According to ML-DFT (r2SCAN), the (11-20) surface of Ti3C2Ir5 (P63/mmc) has a work function Φ of 4.41 eV.
At the ML-DFT (r2SCAN) level, a-SiO2/(Dy,Ra)Ox/a-HfO2 (Dy:Ra = 50:50 in the interlayer) (remark: a learned potential made the glass; this method failed a lab check; the HfO2 is largely crystalline) shows a change in threshold voltage of -0.767 V.
At the ML-DFT (r2SCAN) level, the (0001) surface plane of K2MgNiSi2O7 (No. 149) shows a valence band maximum below the vacuum level of 3.12 eV.
According to ML-r2SCAN with HSE06 band edges, a N(Si) center in Ca2Mg2GeSi (No. 99) (Δμ at the growth limit of lowest defect ΔHf) (remark: further charges may be stable) has a ΔHf (EF = E_VBM + Eg/2) of 1.94 eV.